Estimates for ideal, clean interfaces

Fd-3m YPt2(110) on Pbam Ca2SnO4(101) | surrogate r²SCAN+rVV10 (remark: this method failed a lab check: work of separation) | work of separation: 1.59 J/m²
film of TiAl(101) (P4/mmm) on K2SiF6(111) (Fm-3m) | surrogate r²SCAN+rVV10 (remark: this method failed a lab check: work of separation) | work of separation: 0.3 J/m²
film of Pd4Se(110) (P-421c) on ZrSi2(001) (Cmcm) | surrogate r²SCAN+rVV10 | work of separation: 4.1 J/m²
film of Ni(100) (Fm-3m) on NbGa3(112) (I4/mmm) | surrogate r²SCAN+rVV10 | work of separation: 3.92 J/m²
P42/mnm IrO2(100) on P63/mmc Ti2GaC(0001) | surrogate r²SCAN+rVV10 | work of separation: 6.09 J/m²
film of TaN(10-10) (P-62m) on IrSi(101) (Pnma) | surrogate r²SCAN+rVV10 | work of separation: 3.76 J/m²
P-3m1 PtSe2(0001) on Fm-3m PbSe(100) | surrogate r²SCAN+rVV10 (remark: this method failed a lab check: work of separation) | work of separation: 0.4 J/m²
film of Nb3Si2(100) (P4/mbm) on Te3SeO8(001) (P-1) | surrogate r²SCAN+rVV10 (remark: this method failed a lab check: work of separation) | work of separation: 3.25 J/m²